Values estimated by a neural network for real and hypothetical materials

crystal & theory & result \\
\hline
F-43m GaP(110) on F-43m CdS(111)A & ML-r2SCAN+rVV10 with HSE06 band edges & Ev(GaP) - Ev(CdS) 0.81 eV \\
cubic C (110)/As2Te3 (100) heterointerface, coincidence cell 2 & ML-r2SCAN+rVV10 with HSE06 band edges & Ev(C) - Ev(As2Te3) -1.26 eV \\
Al4CO4 (010)/LaYO3 (110) heterointerface & ML-r2SCAN+rVV10 with HSE06 band edges & Ev(Al4CO4) - Ev(LaYO3) -0.33 eV \\
GeSb2Te4 (0001)/SnO2 (100) heterointerface & ML-r2SCAN+rVV10 with HSE06 band edges & Ev(GeSb2Te4) - Ev(SnO2) 3.48 eV \\
cubic GeTe (100)/Cu2HgSiSe4 (110) heterointerface & ML-r2SCAN+rVV10 with HSE06 band edges & Ev(GeTe) - Ev(Cu2HgSiSe4) 0.88 eV \\
F-43m InSb(110) on I41/amd HfSiO4(101) & ML-r2SCAN+rVV10 with HSE06 band edges & Ev(InSb) - Ev(HfSiO4) 3.24 eV \\
CuInO2 (11-20)/K2Se3 (100) heterointerface & ML-r2SCAN+rVV10 with HSE06 band edges & Ev(CuInO2) - Ev(K2Se3) 0.04 eV \\
NaCl (100)/BaF2 (111) heterointerface, coincidence cell 3 & ML-r2SCAN+rVV10 with HSE06 band edges & Ev(NaCl) - Ev(BaF2) 1.86 eV \\
NaCl (110)/LiF (100) heterointerface & ML-r2SCAN+rVV10 with HSE06 band edges & Ev(NaCl) - Ev(LiF) 2.42 eV \\
InGaP2 (112) [zincblende (110)]/NaYS2 (10-14) heterointerface & ML-r2SCAN+rVV10 with HSE06 band edges & Ev(InGaP2) - Ev(NaYS2) 1.42 eV \\
SiGe (110)/ZnO (0001)B heterointerface, coincidence cell 2 & ML-r2SCAN+rVV10 with HSE06 band edges & Ev(SiGe) - Ev(ZnO) 2.35 eV \\
Pn-3m Cu2O(111) on R-3m Ba2NF(10-14) & ML-r2SCAN+rVV10 with HSE06 band edges & Ev(Cu2O) - Ev(Ba2NF) -0.29 eV \\